# Approximate values from a learned model for real and hypothetical materials (not calculations)

| compound | space group | system | method | remark | result |
|---|---|---|---|---|---|
| ML ZrS2 in contact with AuAl2(111) | - | - | ML-r²SCAN+rVV10 with HSE06 band edges | this method failed a lab check | electron barrier 0.36 eV |
| Co2NbYSb2 | Pmn2_1 | - | ML-r²SCAN+rVV10 | without LO-TO splitting | top optical phonon 276 cm⁻¹ |
| cubic ZnS(110)/Nb2GaC(0001) junction | - | - | ML-r²SCAN+rVV10 | this method failed a lab check | work of separation 2.74 J/m² |
| Ir | Fm-3m | dilute Pd solute | ML-r2SCAN | - | heat of solution from its element 0.63 eV |
| Nb4Ba5O15 | P-3c1 | neutral Nb vacancy, Nb-rich regime | ML-r2SCAN | - | defect formation energy 12.74 eV |
| Li2In6Ir | P21/m | - | ML-r²SCAN+rVV10 | - | energy of formation -0.24 eV per atom |
| Cu2TiGa | Fm-3m | - | ML-r2SCAN | - | resistivity at 300 K 18.0 μΩ cm |
| In2WN4 | R-3 | - | ML-r²SCAN+rVV10 | - | bulk modulus 117 GPa |
| C13H21NO2S2 | P2_1 | - | ML-r²SCAN+rVV10 | - | predicted band gap 4.00 eV |
| Sn12RhSi2SbO32 | Fmmm | - | ML-HSE06 | - | predicted band gap 2.09 eV |
| Os2WSi | Fm-3m | (111) surface | ML-r²SCAN+rVV10 | - | surface energy 2.51 J/m² |
| Ti7Bi8PbO28 | Cm | - | ML-r2SCAN | - | predicted band gap 2.31 eV |
| SrGe2B2O8 | Pnma | O self-interstitial, under the most favorable growth conditions for the defect | ML-r²SCAN with HSE06 band edges | further charges may be stable | formation energy with Fermi level in mid gap 2.83 eV |
| Zr4Sr4O11 | Pm | - | ML-r²SCAN and r²SCAN+rVV10 | - | static permittivity 40.3 |
| Bi4Co3Mn7Ca2Sb4P2 | P1 | - | ML-r2SCAN | - | plasma frequency 1.66 eV |
| VP4 on c-BN(001) | - | - | ML-r²SCAN with HSE06 band edges | this method failed a lab check | electron barrier 3.03 eV |
| ZrPt2Ge | Pnma | - | ML-r2SCAN | - | bulk modulus 186 GPa |
| Y3PtN | Cmcm | - | ML-r2SCAN | - | resistivity at 300 K 93 μΩ cm |
| Mn8CuU3 | Immm | - | ML-r2SCAN | - | energy of formation 0.03 eV per atom |
| SnK4S4 | Pnma | - | ML-r2SCAN | without LO-TO splitting | top optical phonon 358 cm⁻¹ |
| SnHgSr | F-43m | V_Hg migration, path: the easiest | ML-r²SCAN on a learned potential's paths | - | migration barrier 0.92 eV |
| AgSmO2 (01-12) | R-3m | from the bulk band edges | ML-r2SCAN | 4f levels left out | ionization potential 5.30 eV |
| Ga2Pd5Ca | Immm | gallium–palladium anti-site defect pair, charge: 0 | ML-r2SCAN | - | energy to exchange two nearby atoms 1.25 eV |
| RhNb8 | I4/mmm | - | ML-r2SCAN | - | shear modulus 52 GPa |
| a-S53Lu29Se18 | - | - | ML-r2SCAN | a learned potential made the glass | static dielectric constant 14.8 |
| HfSi2S6 | P-31m | - | ML-DD-RSH-CAM with spin-orbit coupling | - | predicted band gap 2.10 eV |
| AlGaSb2(110)/PtAl2 interface | - | - | ML-r²SCAN with HSE06 band edges | this method failed a lab check | electron barrier 0.42 eV |
| crystalline Zr3Nb gate electrode on HfO2, with 2 interfacial O atoms per nm² | - | - | ML-r2SCAN | a learned potential made the glass | unrelaxed work of separation 3.67 J/m² |
| PtFeRuSi | P42/mmc | - | ML-r2SCAN | - | bulk modulus 240 GPa |
| Sr2Cu2ZrSe5 | C2/m | - | ML-r2SCAN | - | electronic permittivity by r2SCAN 9.2 |
| a-Se55Ge18Ga16Sb11 | - | - | ML-r²SCAN+D3 | a learned potential made the glass | formation energy -0.34 eV/atom |
| Al2AcLaO8 | I-4m2 | - | ML-r²SCAN+U | - | mean electron mass 2.03 electron masses |